β-(AlxIn1−x)2O3 (x = 0.75)/β-AlGaO3 heterojunction (substrate: β-Al0.5Ga1.5O3(−201)) / an ML model of a dielectric-dependent hybrid with spin–orbit coupling (remark: this method failed a lab check) / conduction band step from the first layer to the second layer: -0.10 eV
KTaxNb1−xO3 (x = 0.5)/KNbO3 heterojunction (substrate: LaYO3(001)) / an ML model of a dielectric-dependent hybrid with spin–orbit coupling (remark: this method failed a lab check) / conduction band step from the first layer to the second layer: -0.31 eV